{"formula": "V₂C contact on c-BN (001)", "xc": "ML-r2SCAN", "interface energy [J/m²]": 4.02}
{"formula": "ErAs contact on ZnO (101̄0)", "xc": "ML-r2SCAN", "interface energy [J/m²]": -1.29}
{"formula": "HfPd3 on 4H-SiC(0001)", "xc": "ML-r2SCAN", "interface energy [J/m²]": 1.66}
{"formula": "CaGe₂ contact on H-terminated diamond (110)", "xc": "ML-r2SCAN", "interface energy [J/m²]": -0.42}
{"formula": "TiGa₃ contact on AlAs (001)", "xc": "ML-r2SCAN", "interface energy [J/m²]": 1.07}
{"formula": "PtIn₂ contact on GaSb (110)", "xc": "ML-r2SCAN", "interface energy [J/m²]": 0.68}
{"formula": "W contact on β-Ga₂O₃ (100)", "xc": "ML-r2SCAN", "interface energy [J/m²]": 1.11}
{"formula": "Ti₂Pd₃ contact on Si (111)", "xc": "ML-r2SCAN", "interface energy [J/m²]": -0.18}
{"formula": "Os contact on InAlAs₂ (110)", "xc": "ML-r2SCAN", "interface energy [J/m²]": 1.79}
{"formula": "VCoSi on InAlP2(110)", "xc": "ML-r2SCAN", "interface energy [J/m²]": 1.64}
{"formula": "TaC contact on AlAs (001)", "xc": "ML-r2SCAN", "interface energy [J/m²]": 1.46}
{"formula": "VPd3 on AlAs(001)", "xc": "ML-r2SCAN", "interface energy [J/m²]": 0.21}
{"formula": "MgAg contact on InAlP₂ (001)", "xc": "ML-r2SCAN", "interface energy [J/m²]": 0.29}
{"formula": "Lu3Si5 on InGaP2(110)", "xc": "ML-r2SCAN", "interface energy [J/m²]": -0.09}
{"formula": "Re contact on AlGaSb₂ (110)", "xc": "ML-r2SCAN", "interface energy [J/m²]": 1.28}
{"formula": "Pd₂B contact on Ga₂AsSb (110)", "xc": "ML-r2SCAN", "interface energy [J/m²]": 0.20}
{"formula": "NbS on AlN(0001)", "xc": "ML-r2SCAN", "interface energy [J/m²]": 1.41}
{"formula": "HfPt₃ contact on BeTe (001)", "xc": "ML-r2SCAN", "interface energy [J/m²]": 1.29}
{"formula": "LaSi₂ contact on AlN (101̄0)", "xc": "ML-r2SCAN", "interface energy [J/m²]": 1.48}
{"formula": "Ga contact on Cd₂SeTe (001)", "xc": "ML-r2SCAN", "interface energy [J/m²]": 0.39}
{"formula": "V₃Ge contact on c-BN (001)", "xc": "ML-r2SCAN", "interface energy [J/m²]": 3.42}
{"formula": "ScPd₃ contact on CdSe (0001)", "xc": "ML-r2SCAN", "interface energy [J/m²]": 0.21}
{"formula": "ZrNi₂Si₂ contact on 3C-SiC (001)", "xc": "ML-r2SCAN", "interface energy [J/m²]": 2.17}